ML-r2SCAN with HSE06's shift gives a-(Al2O3)0.639(TiO2)0.295(SiO2)0.066 (remark: a learned potential made the glass; this method failed a lab check) a predicted Tauc gap energy ET of 4.36 eV.
ML-r2SCAN with HSE06's shift predicts that amorphous Co80B15P5 oxide (remark: a learned potential made the glass; this method failed a lab check) has a predicted Tauc gap energy ET of 3.84 eV.
ML-r2SCAN with HSE06's shift gives a-(Ta2O5)0.361(ZrO2)0.313(HfO2)0.259(SiO2)0.068 (remark: a learned potential made the glass; this method failed a lab check) a predicted Tauc gap energy ET of 4.82 eV.
ML-r2SCAN with HSE06's shift predicts that a-La2O3–Sc2O3 (89 mol% La2O3, 11 mol% Sc2O3) (remark: a learned potential made the glass; this method failed a lab check) has a predicted Tauc gap energy ET of 4.92 eV.
ML-r2SCAN with HSE06's shift predicts that a-Ge7As11Sb31Te51 (at.%) (remark: a learned potential made the glass; this method failed a lab check) has a predicted Tauc gap energy ET of 0.59 eV.
ML-r2SCAN with HSE06's shift predicts that amorphous Si64Mg33P3 oxide (remark: a learned potential made the glass; this method failed a lab check) has a predicted Tauc gap energy ET of 6.31 eV.
ML-r2SCAN with HSE06's shift predicts that amorphous Si51Nb39Ge10 oxide (remark: a learned potential made the glass; this method failed a lab check) has a predicted Tauc gap energy ET of 4.69 eV.
ML-r2SCAN with HSE06's shift gives amorphous Y45Hf42Al13 oxide (remark: a learned potential made the glass; this method failed a lab check) a predicted Tauc gap energy ET of 5.56 eV.